Estimates for ideal, clean interfaces

SrNiF$_{6}$(11$\bar{2}$0) covered by Os(0001) / surrogate r2SCAN+rVV10 (remark: this method failed a lab check: work of separation) / ideal work of separation: 2.06 J m-2
CuGaSe$_{2}$(110) covered by YPt$_{3}$(110) / surrogate r2SCAN+rVV10 (remark: this method failed a lab check: work of separation) / ideal work of separation: 2.14 J m-2
ZrGeTe$_{4}$(010) covered by Pt$_{2}$Si(112) / surrogate r2SCAN+rVV10 (remark: this method failed a lab check: work of separation) / ideal work of separation: 0.83 J m-2
I4/mmm ZrAl3(001) on Fddd TiSi2(111) / surrogate r2SCAN+rVV10 / ideal work of separation: 2.39 J m-2
TbHg(111) covered by CoPt(001) / surrogate r2SCAN+rVV10 / ideal work of separation: 3.89 J m-2
Fm-3m Cu(110) on I4/mcm CoSn2(110) / surrogate r2SCAN+rVV10 / ideal work of separation: 2.3 J m-2
CaCd$_{2}$Sb$_{2}$(0001) covered by Ba$_{2}$MgWO$_{6}$(100) / surrogate r2SCAN+rVV10 / ideal work of separation: 0.8 J m-2
Au(111) coating on molybdenum disilicide-type WSi$_{2}$(001) / surrogate r2SCAN+rVV10 (remark: this method has passed no lab check, and failed one on pairs that react) / ideal work of separation: 2.58 J m-2
Ta$_{2}$N(0001) covered by RuO$_{2}$(101) / surrogate r2SCAN+rVV10 / ideal work of separation: 5.92 J m-2
CaH$_{2}$(100) covered by LuMg(110) / surrogate r2SCAN+rVV10 (remark: this method failed a lab check: work of separation) / ideal work of separation: 1.4 J m-2
LaFeO$_{3}$(110) covered by WC(11$\bar{2}$0) / surrogate r2SCAN+rVV10 (remark: this method failed a lab check: work of separation) / ideal work of separation: 2.57 J m-2
P42/mnm IrO2(110) on P213 RhSi(100) / surrogate r2SCAN+rVV10 / ideal work of separation: 2.5 J m-2
Fe$_{3}$Si(100) covered by FePt(101) / surrogate r2SCAN+rVV10 / ideal work of separation: 4.39 J m-2
CaZrO$_{3}$(010) covered by Zn$_{3}$P$_{2}$(001) / surrogate r2SCAN+rVV10 / ideal work of separation: 1.03 J m-2
AgMg(110) on LaPO4(010) (monazite structure) / surrogate r2SCAN+rVV10 (remark: this method failed a lab check: a work of adhesion's change between two substrates) / ideal work of separation: 0.57 J m-2
F-43m SiGe(110) on R3c BiFeO3(11-20) / surrogate r2SCAN+rVV10 / ideal work of separation: 2.41 J m-2